Estimated by a model fitted to DFT

film of LaGa2 (10-12) on Cu3Au (100) by ML-predicted r2SCAN+rVV10 → interface separation energy 2.6 J/m²